# Approximate values from a learned model for real and hypothetical materials

When Rh₆AsSi(110) [Ama2, no. 40] is calculated with ML-DFT-r2SCAN, the surface energy is 1.9 J/m^2.
We ran ML-r2SCAN+rVV10 on CaCN₂ [I-42d, no. 122] (remark: without LO-TO splitting) and found that its top zone-centre optical mode is 2178 1/cm.
When the (110) surface of Mg4PoTe2S [P-4m2] is calculated with ML-r2SCAN+rVV10, the ionization energy is 5.7 eV.
When the GaN/amorphous Ta₀.₈La₀.₂O₁.₉₇N₀.₂₂ interface is calculated with ML-r2SCAN with hybrid band edges (remark: a learned potential made the glass; this method failed a lab check), the conduction band discontinuity (Ta₀.₈La₀.₂O₁.₉₇N₀.₂₂ minus GaN) is 1.2 eV.
When In-doped Ag at 500 K is calculated with ML-DFT-r2SCAN, the grain boundary segregation free energy is -0.1 eV.
When Al0.4375Ga0.5625Sb/Al0.8125Ga0.1875Sb on GaSb(110) is calculated with ML-HSE06+SOC (remark: this method failed a lab check), the ΔEv (Al₀.₄₃₇₅Ga₀.₅₆₂₅Sb relative to Al₀.₈₁₂₅Ga₀.₁₈₇₅Sb) is 0.2 eV.
We ran ML-DFT-r2SCAN on amorphous La82P18 oxide (remark: a learned potential made the glass) and found that its low-frequency dielectric constant is 22.
When MoSi₂(102) [Pnma, no. 62] is calculated with ML-RPBE, the ΔE_ads(CO) at the RPBE level is -1.3 eV.
When amorphous Cu59Ti41 oxide is calculated with ML-DFT-r2SCAN (remark: a learned potential made the glass), the low-frequency dielectric constant is 22.
We ran ML-DFT-r2SCAN on VAl₂Ti₂Ta₄Ce₆ [Cm, no. 8] and found that its intrinsic resistivity at 300 K is 185 uOhm cm.
When a dilute Mn solute in Au [I41/amd] is calculated with ML-DFT-r2SCAN, the solution energy relative to the elemental solute is -0.8 eV.
When a GaF₃(0001)/AgGaTe₂(101) junction is calculated with ML-r2SCAN+rVV10 with HSE06 band edges, the ΔEv (GaF₃ relative to AgGaTe₂) is -5.8 eV.
When Pt₂Nb₉Ge₄ [I-42m, no. 121] is calculated with ML-DFT-r2SCAN, the bulk modulus K is 200 GPa.
When a-Hf₂₄Te₃₄S₄₂ is calculated with ML-r2SCAN+rVV10 (remark: a learned potential made the glass), the ΔEf is -0.8 eV atom⁻¹.
We ran ML-r2SCAN+U and HSE06 on BaCa2CrO5 [I4/mcm] and found that its static k value is 20.
When Au₃Pt in contact with amorphous ZrO₂ is calculated with ML-DFT-r2SCAN (remark: a learned potential made the glass; this method failed a lab check), the effective gate work function φm,eff is 5.0 eV.